Learned estimates of DFT results for possibly hypothetical materials (not simulated directly)

We ran ML-DFT-HSE06 on Sr2Mn(BO3)2 (P63mc) and found that its ion-clamped dielectric constant is 3.0. When triclinic HgSrP₂O₇ (P-1) is calculated with ML-DFT-r2SCAN, the ion-clamped dielectric constant is 3.1. When rhombohedral MoLuO₄Cl (R-3) is calculated with ML-DFT-r2SCAN, the ion-clamped dielectric constant is 3.3. When double perovskite ErBiBa₂O₆ is calculated with ML-r2SCANh, the ion-clamped dielectric constant is 4.2. When hexagonal Ti₃Mg₂O₈ (P6₃mc) is calculated with ML-r2SCANh, the ion-clamped dielectric constant is 4.3. When triclinic ReMnO₅ (P-1) is calculated with ML-DFT-r2SCAN, the ion-clamped dielectric constant is 6.6. We ran ML-DFT-HSE06 on Cs4ZrO4 (P21/c) and found that its ion-clamped dielectric constant is 3.0. When orthorhombic W₃GaGd₃O₁₅ (Ima2) is calculated with ML-r2SCAN and HSE06, the ion-clamped dielectric constant is 4.1. When tetragonal Ag₃Ge₅As₆ (I-4) is calculated with ML-DFT-r2SCAN, the ion-clamped dielectric constant is 18. We ran ML-DFT-HSE06 on ZrVO4 (I41md) and found that its ion-clamped dielectric constant is 5.6. We ran ML-DFT-r2SCAN on tetragonal Ni₄Ti₂HfSb₄ (I-42m) and found that its ion-clamped dielectric constant is 19. When CuCoAlO4 (P4122) is calculated with ML-r2SCAN+U, the ion-clamped dielectric constant is 5.5. We ran ML-DFT-HSE06 on monoclinic MoZr₆GdO₁₆ (C2) and found that its ion-clamped dielectric constant is 4.7. When trigonal InSbSeS₂ (P3m1) is calculated with ML-DFT-r2SCAN, the ion-clamped dielectric constant (r²SCAN) is 11. We ran ML-HSE06, on the structure from r2SCAN on pyrochlore Gd₂Ge₂O₇ and found that its ε_∞ (HSE06) is 4.0. When monoclinic BeTlCsBr₄ (P2₁/m) is calculated with ML-DFT-HSE06, the ion-clamped dielectric constant is 3.3. We ran ML-r2SCAN and r2SCAN+rVV10 on orthorhombic Ca₂BaP₂ (Pma2) and found that its ion-clamped dielectric constant is 6.5. We ran ML-r2SCANh on trigonal Ta₄Ca₅O₁₅ (P-3m1) and found that its ion-clamped dielectric constant is 4.1. We ran ML-DFT-r2SCAN on VOF3 (R-3) and found that its ion-clamped dielectric constant (r²SCAN) is 2.6. When monoclinic AlBiO₃ (P2₁) is calculated with ML-DFT-r2SCAN, the ion-clamped dielectric constant is 4.1. We ran ML-DFT-r2SCAN on tetragonal In₂LaSi₆N₁₁ (P4bm) and found that its ion-clamped dielectric constant (r²SCAN) is 4.9. We ran ML-HSEsol on In2AlN3 (Cmc21) and found that its ion-clamped dielectric constant is 5.6. We ran ML-DFT-HSE06 on triclinic K₃Si₉BAs₆Se₁₂ (P-1) and found that its ion-clamped dielectric constant is 5.3. When rhombohedral Mo₂VTiO₆ (R3) is calculated with ML-r2SCAN+U and HSE06, the ion-clamped dielectric constant is 7.1.